In0.4375Ga0.5625As/Al0.8125Ga0.1875As on GaAs(001) | ML-HSE06 + spin-orbit coupling (remark: this method failed a lab check) | valence band offset E_v(In0.4375Ga0.5625As) − E_v(Al0.8125Ga0.1875As): 0.62 eV